Approximate values from a learned model for real and hypothetical materials (not calculations)

[ML-r2SCAN with HSE06 band edges] MoPt2Si3/ZnO(10-10) interface (remark: this method failed a lab check): Schottky barrier height for electrons = -0.15 eV
[ML-r2SCAN with HSE06 band edges] Ti2Ga3/6H-SiC(0001) interface (remark: this method failed a lab check): Schottky barrier height for electrons = 0.73 eV
[ML-r2SCAN with HSE06 band edges] RuAl/c-BN(110) interface (remark: this method failed a lab check): Schottky barrier height for electrons = 3.04 eV
[ML-r2SCAN with HSE06 band edges] ScPd/β-Ga2O3(100) interface (remark: this method failed a lab check): Schottky barrier height for electrons = 0.05 eV